Estimates, from a fitted model

For each compound: ML-estimated melting point [K]; ML-estimated characteristic Debye temperature [K]
KBaF3 = 1324, 281
AlSe = 1375, 243
CrAgAs2Se6 = 855, 194
Ba2HoF7 (P2_1/c) = 1419, 294
GeO = 1023, 380
Ga13Pt4 = 881, 272
Rb3EuBr6 = 924, 120
TcI4 = 675, 113
LaO5 = 965, 299
SrAs2 = 1307, 243
K3EuF6 = 1229, 276
Ce2Al = 1031, 181
Sr2Ga = 969, 181
LaIn (Fm-3m) = 1459, 182
Na4TlSbSe4 = 869, 175
HfO = 2887, 419